At the ML-r2SCAN and HSE06 level, Ag2As2O7 (C2/c) shows a static permittivity of 8.

At the ML-r2SCAN+U and HSE06 level, Na4NiO4 (P-1) shows a static permittivity of 8.

At the ML-r2SCAN and r2SCAN+rVV10 level, HgIn2O4 (I-4) shows a static permittivity of 14.

According to ML-hybrid DFT (HSE06), CsNbWO6 (Imma) has a static permittivity of 65.

At the ML-r2SCAN+U and HSE06 level, BaFe2Nb2O9 (Fmm2) shows a static permittivity of 45.

At the ML-DFT (r2SCAN) level, NiZn3O4 (P63mc) shows a static permittivity of 9.

At the ML-r2SCAN+U+rVV10 and HSE06 level, K2MnCl5 (I4mm) shows a static permittivity of 7.

At the ML-DFT (r2SCAN) level, LaBiO2S (C2) shows a static permittivity of 32.